compound  symmetry  system  theory  remark  result
monoclinic FeIrSb6  #8  iridium vacancy hopping, path: the easiest  ML-r²SCAN on a learned potential's paths  -  migration energy barrier 3.1 eV
tetragonal La2AsBi4 (101) surface  #115  -  ML-r2SCAN  -  surface energy γ 0.5 J m⁻²
amorphous barium lanthanum boron oxide (La/(Ba+La+B) = 0.25, B/(Ba+La+B) = 0.21)  -  -  ML-r2SCAN  a learned potential made the glass  static dielectric constant 17
Bi3Pd/a-ZrO2 interface  -  -  ML-r2SCAN  a learned potential made the glass  rigid work of separation 0.1 J m⁻²
monoclinic Ca5SeS4 (101) surface  #12  from the bulk band edges  ML-r²SCAN+rVV10  -  ionization energy 5.0 eV
SnO2 (110) (rutile type) covered by TiN (001)  -  -  ML-r²SCAN+rVV10 with HSE06 band edges  -  Schottky barrier to the conduction band -0.6 eV
cubic Na4La7ZnSn4  #227  -  ML-r²SCAN+rVV10  -  estimated band gap E_g 0.0 eV
HfSn/GaN (000-1) Schottky junction  -  -  ML-r²SCAN with HSE06 band edges  this method failed a lab check  Schottky barrier to the conduction band 0.8 eV
tetragonal ZnAl2GeN4  #121  -  ML-r²SCANh  -  ε_inf 4.7
monoclinic KCuHfTe3  #11  -  ML-r²SCANh  without LO-TO splitting  ω_max(Γ) 190 cm-1
tetragonal TlDyS4  #125  dysprosium vacancy (VDy), in the growth that favours it most  ML-r²SCAN+rVV10 with HSE06 band edges  further charges may be stable  formation energy ΔE_f with the Fermi level at the center of the bandgap 0.5 eV
a-Se-Ge-Ba (39 at.% Ge and 20 at.% Ba, balance Se)  -  -  ML-r²SCAN+rVV10  a learned potential made the glass  modulus of elasticity 32 GPa
tetragonal Mg4Ga2N  #141  -  ML-r2SCAN  -  elastic shear modulus 59 GPa
Mo2N (001) (anti-anatase type) covered by Ag (111)  -  -  ML-r²SCAN+rVV10  this method failed a lab check  work of separation (WoS) 2.3 J m⁻²
Ru(0001) on Ti-ended CaTiO3(010) (orthorhombic perovskite structure)  -  -  ML-r²SCAN+rVV10 with HSE06 band edges  -  Schottky barrier to the conduction band 0.6 eV
monoclinic Ca3(NbO4)2 (010) surface  #15  -  ML-r2SCAN  -  ionization energy 6.2 eV